ML-r2SCAN+rVV10 predicts that Ca4Y5Al18Ge3Pd6 in #47 has a modulus of rigidity of 62 GPa.
ML-GGA-PBEsol predicts that Y4Sc3Ba in #189 has a modulus of rigidity of 20.4 GPa.